Surrogate-model predictions

ML-estimated r2SCAN gives interstitial arsenic diffusion in bulk 2H-tungsten(IV) sulfide (q = +1) a migration barrier of 0.93 eV.